Estimates from a network trained on simulations:

formula & space group & system & theory & remark & result \\
\hline
WPtAg & P4/nmm & neutral Ag vacancy, Ag-rich & ML-r2SCAN & - & defect formation energy 0.89 eV \\
Rh(001) bonded to IrSi(010) (MnP type) & - & - & ML-r2SCAN+rVV10 & this method failed a lab check & W$_{sep}$ 4.80 J/m2 \\
P63/mmc Ho(10-11) on Pnma MoO3(100) & - & - & ML-r2SCAN+rVV10 & this method failed a lab check & W$_{sep}$ 5.67 J/m2 \\
Zr$_{4}$PtTa$_{4}$ (10$\bar{1}$) & P2$_{1}$/c, #14 & - & ML-r2SCAN & - & specific surface energy 2.04 J/m2 \\
CdSnO$_{3}$ & R3c, #161 & cadmium interstitial (Cd$_{i}$), Δμ at the growth limit of lowest defect ΔH$_{f}$ & ML-r2SCAN with HSE06 band edges & further charges may be stable & formation energy (E$_{F}$ = E$_{g}$/2) -0.09 eV \\
Sr$_{2}$FeTi$_{2}$AsN$_{4}$ & Pmmn, #59 & Ti_Sr + Sr_Ti antisite pair, charge: 0 & ML-r2SCAN & - & close anti-site pair energy 3.87 eV \\
Ca$_{4}$Rh$_{5}$P$_{5}$ & Cmcm, #63 & - & ML-HSE06 & - & predicted band gap 0.00 eV \\
melt-quenched amorphous Sn$_{0.61}$Ge$_{0.24}$Si$_{0.15}$O$_{2}$ & - & - & ML-r2SCAN+rVV10 & a learned potential made the glass & mass density (ρ) 5.34 g/cm3 \\
Nb4Mo11B20 & Immm & - & ML-r2SCAN & - & predicted band gap 0.00 eV \\
SrMnF$_{4}$ & Cmcm, #63 & - & ML-r2SCAN+U & - & valence-band hole effective mass 11.5 m0 \\
Si$_{0.5}$Ge$_{0.4375}$Sn$_{0.0625}$/In$_{0.4375}$Al$_{0.5}$Ga$_{0.0625}$P interface, coherently strained to (001)-oriented Si$_{0.75}$Ge$_{0.25}$ & - & - & ML-HSE06 with spin–orbit coupling & this method failed a lab check & VBO (Si$_{0.5}$Ge$_{0.4375}$Sn$_{0.0625}$ − In$_{0.4375}$Al$_{0.5}$Ga$_{0.0625}$P) 0.94 eV \\
Al$_{4}$SiC$_{2}$ (10$\bar{1}$0) & P6$_{3}$/mmc, #194 & - & ML-r2SCAN & - & electron work function 3.77 eV \\